Approximate values: calculated results with some random noise added.

We report the approximate r²SCAN solute-vacancy binding energy (positive if they attract) for Mn migration by the vacancy mechanism in Ru (P63/mmc, hcp, on Ru's site, paired with a vacancy of Ru) as 0.1 eV.
We consider vacancy-mediated aluminum diffusion on the molybdenum sublattice in Mo (molybdenum) (Im3̄m, bcc), for which the approximate r²SCAN solute-vacancy binding energy (positive if they attract) is 0.10 eV.
Here the solute-vacancy binding energy (positive if they attract) for vacancy-mediated tin diffusion on the silver sublattice in Ag (silver) (Fm3̄m, fcc) is given by approximate r²SCAN as about 0.23 eV.
For vacancy-mediated palladium diffusion on the silver sublattice in Ag (silver) (Fm3̄m, fcc), the approximate r²SCAN solute-vacancy binding energy (positive if they attract) is 0.0 eV.
Within the approximate r²SCAN approximation, the solute-vacancy binding energy (positive if they attract) for vanadium migration by the vacancy mechanism in Ag (Fm-3m, fcc, on Ag's site, paired with a vacancy of Ag) takes the value 0.0 eV.
Checked the approximate r²SCAN solute-vacancy binding energy (positive if they attract) for vacancy-mediated vanadium diffusion on the copper sublattice in Cu (copper) (Fm3̄m, fcc) and got about 0.01 eV.
Our approximate r²SCAN estimate of the solute-vacancy binding energy (positive if they attract) for Ti migration by the vacancy mechanism in Au (Fm-3m, fcc, on Au's site, paired with a vacancy of Au) is 0.08 eV.
Turning to vacancy-mediated tin diffusion on the iridium sublattice in Ir (iridium) (Fm3̄m, fcc), the approximate r²SCAN solute-vacancy binding energy (positive if they attract) amounts to 0.5 eV.
Next is Au migration by the vacancy mechanism in Mo (Im-3m, bcc, on Mo's site, paired with a vacancy of Mo), where approximate r²SCAN puts the solute-vacancy binding energy (positive if they attract) at 0.6 eV.
We report the approximate r²SCAN solute-vacancy binding energy (positive if they attract) for Zr migration by the vacancy mechanism in Ti (P63/mmc, hcp, on Ti's site, paired with a vacancy of Ti) as about 0.2 eV.
Using approximate r²SCAN, we find that the solute-vacancy binding energy (positive if they attract) for vacancy-mediated magnesium diffusion on the aluminum sublattice in Al (aluminum) (Fm3̄m, fcc) is about 0.0 eV.
With exchange and correlation described by approximate r²SCAN, the solute-vacancy binding energy (positive if they attract) for vacancy-mediated aluminum diffusion on the niobium sublattice in Nb (niobium) (Im3̄m, bcc) is 0.38 eV.
For the solute-vacancy binding energy (positive if they attract) for vacancy-mediated indium diffusion on the iridium sublattice in Ir (iridium) (Fm3̄m, fcc), the approximate r²SCAN value is about 0.41 eV.
